A fitted model's guesses for possibly hypothetical materials (not simulated directly).

Calculations on a cubic Rb2Se(111)/cubic TlBr(110) stack with ML-r2SCAN+rVV10 with HSE06 band edges yield a valence band discontinuity ΔEv (positive if higher in Rb2Se) of 0.77 eV. With ML-r2SCAN+rVV10, we obtain for BiSnTe3 (P-31m) a hole effective mass mp* of 0.45 m0. Calculations on a Sr2Sn(100) slab (C2/m) with ML-r2SCAN meta-GGA yield a surface energy γ of 0.48 J/m². Calculations on Ti2Fe4SnO12 (P-1) with ML-HSE06 hybrid DFT yield an estimated bandgap energy of 3.42 eV. With an ML model of the study of a defect (r2SCAN, against HSE06's band edges), we obtain for a chlorine interstitial in Sc3GaO6 (R-3) (remark: further charges may be stable) a formation energy of the defect with the Fermi level at mid-gap, under growth conditions that favour it of 5.42 eV. With ML-r2SCAN+rVV10 with HSE06 band edges, we obtain for hexagonal InN(11-20) covered by tetragonal CuAu(110) (remark: this method failed a lab check) a Schottky barrier Φn of -0.59 eV. Calculations on a Li3InSb2(110) slab (Ibam) with ML-RPBE yield a RPBE adsorption energy of H of 0.41 eV. Calculations on Ba6Pt2P (C2/m) with ML-r2SCAN, from the Fermi surface yield a mean intraband plasma frequency of 1.65 eV.